Surrogate-model predictions

When the interface between Rh(001) and TiO2-terminated SrTiO3(001) is calculated with ML-estimated r2SCAN+rVV10 (remark: this method failed a lab check: a work of adhesion's change between two substrates), the work of separation is 1.75 J/m².

We ran ML-estimated r2SCAN+rVV10 on the interface between Al(001) and corundum-structured In2O3(01−12) (remark: this method failed a lab check: a work of adhesion's change between two substrates) and found that its work of separation is 2.3 J/m².

When tetragonal WSi2(001) on top of cubic ZrB12(100) is calculated with ML-estimated r2SCAN+rVV10, the work of separation is 3.26 J/m².

When tetragonal Mo5Ge3(100) on top of tetragonal Ta2Si(101) is calculated with ML-estimated r2SCAN+rVV10, the work of separation is 3.25 J/m².

When cubic TiN(100) on top of MAX-phase Zr2InN(10-10) is calculated with ML-estimated r2SCAN+rVV10, the work of separation is 1.23 J/m².

When R-3m Bi(0001) on I4122 CdAs2(100) is calculated with ML-estimated r2SCAN+rVV10 (remark: this method failed a lab check: work of separation), the work of separation is 0.58 J/m².

When rhombohedral NaInSe2(10-14) on top of hexagonal SrP(10-10) is calculated with ML-estimated r2SCAN+rVV10, the work of separation is 1.01 J/m².

We ran ML-estimated r2SCAN+rVV10 on tetragonal BaS3(100) on top of cubic InP(111)A and found that its work of separation is 1.18 J/m².

When hexagonal Co(10-10) on top of hexagonal WC(11-20) is calculated with ML-estimated r2SCAN+rVV10, the work of separation is 4.48 J/m².

When the interface between Ir(111) and ZrO2-terminated BaZrO3(001) is calculated with ML-estimated r2SCAN+rVV10 (remark: this method failed a lab check: a work of adhesion's change between two substrates), the work of separation is 1.32 J/m².

We ran ML-estimated r2SCAN+rVV10 on P63/mmc NbSe2(0001) on Fm-3m Ag(111) and found that its work of separation is 1.21 J/m².

When orthorhombic Ru5Si3(100) on top of orthorhombic BaBr2(001) is calculated with ML-estimated r2SCAN+rVV10 (remark: this method failed a lab check: work of separation), the work of separation is 0.8 J/m².

We ran ML-estimated r2SCAN+rVV10 on bcc Li(100) on top of cubic Laves phase HfMo2(110) and found that its work of separation is 2.1 J/m².

We ran ML-estimated r2SCAN+rVV10 on anti-ThCr2Si2-type La2BiO2(103) on top of bcc Nb(100) and found that its work of separation is 2.24 J/m².

We ran ML-estimated r2SCAN+rVV10 on α-B6O(10-11) on top of hexagonal Na3Sb(0001) and found that its work of separation is 1.75 J/m².

We ran ML-estimated r2SCAN+rVV10 on hexagonal Ho(0001) on top of hexagonal CaAgAs(0001) (remark: this method failed a lab check: work of separation) and found that its work of separation is 1.91 J/m².